Formula	Symmetry	System	Functional	Result
Ga(SeH)Se	#9	at 300 K	ML-r²SCAN	phonon thermal conductivity of the isotopically pure crystal 3.7 W/(m·K)
MoP₂O₇	#5	-	ML-r²SCAN+U	incompressibility 86 GPa